Crystal & Space group & Case & Method & Remark & Result \\
\hline
K2Tl2AgSn2F11 & Cc, No. 9 & - & ML-r2SCAN & - & shear modulus 9 GPa \\
CdZnTe2 & I-42d, No. 122 & vacancy on the Zn sublattice (VZn), in the growth that favours it most & ML-r²SCAN+rVV10 with HSE06 band edges & further charges may be stable & formation energy with Fermi level in mid gap 0.7 eV \\
a-Al2O3–HfMg interface, with 7 interfacial O atoms per nm² & - & - & ML-r2SCAN & a learned potential made the glass & unrelaxed work of separation 2.6 J/m² \\
KLiCuTaS4 & Ama2, No. 40 & S interstitial migration, path: the easiest & ML-HSE06 on a learned potential's paths & - & migration barrier 0.6 eV \\
Cu3AlGeS5 & P1, No. 1 & neutral vacancy on the S sublattice (VS), S-rich & ML-r²SCAN+rVV10 & - & formation energy 2.2 eV \\
Sr(PF6)2 & P-4m2 & - & ML-r²SCAN+rVV10 & - & formation energy -3.2 eV/atom \\
PuTiC4(10-12) & P6/mmm, No. 191 & - & ML-r2SCAN & - & adsorption energy of H by r2SCAN -0.9 eV \\
Sr3GaN3 & P63/m & (0001) surface & ML-RPBE & - & adsorption energy of N by RPBE 1.2 eV \\